These notes report only estimates from a machine-learned model of what the named methods would give, not calculations or measurements. Some random noise has been added.

As for a Zn(Ge)-O(i) pair in α-quartz germania, the binding energy (positive if they attract) (between neutral defects) with estimated DFT-HSE06 comes out at about 2.1 eV.
The estimated DFT-HSE06 pair binding energy (neutral pair from neutral constituents, energy cost of separating the pair) for the nitrogen–hydrogen complex (N_Se–Hᵢ) in zinc(II) selenide is about 3.7 eV.
The estimated DFT-r2SCAN prediction for the segregation energy (negative when the best interface site is more stable than a site inside the semiconductor) of the IrGa (relaxed from COD 1523837)/Si (110) heterointerface hosting a single Mg atom replacing Si (remark: an idealized interface) is -3.83 eV.
If estimated r²SCAN+rVV10 is used for Sn (100) on Al-ended V2AlC (0001) with Mg at 10.4 atoms per nm² where the two meet (remark: this method has passed no lab check, and failed one on pairs that react), the resulting relaxed film-substrate work of separation is 1.6 J/m².
Estimated DFT-HSE06 puts the binding energy of the complex (isolated defects minus complex) for neutral defects for interstitial O next to interstitial Ti in HfSiO4 (I41/amd) at about 5.5 eV.
For the Al–Li complex (Al_i–Li_i) in Ge, the binding energy Eb (neutral defects, energy cost of separating the pair) expected from estimated DFT-HSE06 is about 0.37 eV.
Q: What is the estimated DFT-r2SCAN segregation energy per atom (most stable interface position minus a position inside the semiconductor) for an interface between amorphous HfSiO4 and Si (100) containing the B interstitial (remark: an idealized interface; a learned potential made the glass)? A: -1.3 eV.
At the estimated DFT-HSE06 level, the binding energy (positive if they attract) (between neutral defects) for nitrogen substituting for oxygen adjacent to nitrogen substituting for oxygen in MgO (magnesium oxide) is -0.48 eV.
Next is a pair made of titanium at an interstitial site and bismuth substituting for nitrogen (Tiᵢ–Bi_N) in hexagonal BN, where estimated DFT-HSE06 puts the pairing energy (neutral pair from neutral constituents, positive = bound) at 0.38 eV.
Estimated DFT-r2SCAN predicts the segregation energy (minimum dopant energy over interface sites minus its energy within the semiconductor) for an interstitial Cl atom at the SiGe (110) face beneath a layer of Li (remark: an idealized interface) to be -5.1 eV.
With estimated DFT-r2SCAN, the bulk-to-interface transfer energy (dopant energy at the best interface site minus that in the semiconductor) for Zr at an interstitial site sitting between the ZrNi3 film and the Ge (100) surface (remark: an idealized interface) is -2.1 eV.
Modelling the Mg-on-Si substitution at the interface of SiGe (110) with an overlayer of Pt (remark: an idealized interface) with estimated DFT-r2SCAN, one finds that the solute segregation energy (energy with the dopant at its preferred interface site less that with it in the semiconductor) is -2.4 eV.
Using estimated DFT-HSE06, we find that the pair binding energy (neutral defects, positive means attraction) for a vanadium interstitial defect paired with a Zn interstitial defect in diamond cubic Si is 1.30 eV.
Next is an overlayer of Pd (111) on ZnWO4 (010) with F at a dose of 1.4e15 cm^-2 at the buried interface (remark: this method failed a lab check: a work of adhesion's change between two substrates), where estimated r²SCAN+rVV10 puts the relaxed film-substrate work of separation at 0.5 J/m².
Evaluating the complex binding energy (neutral pair from neutral constituents, positive means attraction) for the La–Cr complex (La_Ge–Crᵢ) in diamond-cubic Ge (Fd3̄m, #227) with estimated DFT-HSE06 gives 1.96 eV.
Result for Be substituting for Si in the interfacial region of W (bcc)/Si (110) (remark: an idealized interface), estimated DFT-r2SCAN level, interfacial segregation energy: -1.8 eV.
Note that the estimated r²SCAN+rVV10 separation energy per unit area (after relaxation, impurity kept on the side that minimizes the energy) for a film of Cu (111) on Sr-ended SrMoO3 (001) with a sheet density of 1.3e15 B atoms per cm² at the interface (remark: this method has passed no lab check, and failed one on pairs that react) is 1.82 J/m².
Based on estimated DFT-HSE06, the interstitial binding energy (relative to the existing neutral cluster and a distant neutral interstitial, positive if bound) for the vacancy-centred Al2V cluster in Si with the Cr interstitial attached is estimated at 2.1 eV.
